Properties predicted by machine learning for possibly hypothetical materials:

- CuMnTiZr (space group F-43m, cubic): ML-DFT (r2SCAN) ε″ (interband, 1.25 eV) 24
- Cu5Mn3TaTh (space group P4/mmm, tetragonal): ML-DFT (r2SCAN) ε″ (interband, 1.25 eV) 34
- V2Pd5 (space group P63cm, hexagonal): ML-DFT (r2SCAN) ε″ (interband, 1.25 eV) 44
- Al4ZrSc3 (space group Pmma, orthorhombic): ML-DFT (r2SCAN) ε″ (interband, 1.25 eV) 29